Surrogate-model predictions

[estimated HSE06] rock-salt MgO, Br_O-Sn_Mg pair: binding energy (positive if they attract) (Br_O(+1) + Sn_Mg(-1) → Br_O–Sn_Mg(0)) = 0.94 eV
[ML-estimated HSE06] Hf0.5Zr0.5O2 in hafnia's polar orthorhombic form, with Hf and Zr in alternate (001) planes, single S atom replacing O with Ta at a site normally held by Hf as its nearest neighbour: complex binding energy, S_O(+6) + Ta_Hf(+1) → S_O–Ta_Hf(+7) = -0.61 eV